MnCu$_{2}$PbO$_{6}$ has a room-temperature ML-estimated bulk modulus B of 119 GPa.
Gd$_{5}$Si$_{2.9}$Ge$_{1.1}$ has a room-temperature ML-estimated bulk modulus B of 57 GPa.
EuCoO3 has a room-temperature ML-estimated bulk modulus B of 162 GPa.
SiGeTe has a room-temperature ML-estimated bulk modulus B of 31.7 GPa.
CsV2CoBHO9 has a room-temperature ML-estimated bulk modulus B of 40.8 GPa.
TiSi$_{2}$O$_{6}$ has a room-temperature ML-estimated bulk modulus B of 98 GPa.
HfCO$_{4}$ has a room-temperature ML-estimated bulk modulus B of 195 GPa.
La$_{2}$Ta$_{3}$ has a room-temperature ML-estimated bulk modulus B of 91 GPa.
Sb$_{3}$SCl has a room-temperature ML-estimated bulk modulus B of 32.4 GPa.
Sr$_{2.25}$Ba$_{0.75}$CuInO$_{6}$ has a room-temperature ML-estimated bulk modulus B of 127 GPa.
AlNaSe1.96S0.04 has a room-temperature ML-estimated bulk modulus B of 29.1 GPa.